| formula | space group | method | result |
|---|---|---|---|
| Na2InAlSe4 | I-42m | ML-r2SCAN+rVV10 | shear modulus G 14.7 GPa |
| Ag2MgCr2O8 | Amm2 | ML-HSE06 | high-frequency dielectric constant 4.19 |